crystal, space group, method, Drude plasma frequency [eV]
Au5 In1 Ru6, C2/m, ML-DFT (r2SCAN), 3.77
In1 La1 P1 Pt2, P4/nmm, ML-DFT (r2SCAN), 4.21
La3 Mn4 Pd4, Immm, ML-DFT (r2SCAN), 2.23
Ba12 Mg3 Pd2 Sr3, P6₃/mmc, ML-DFT (r2SCAN), 1.21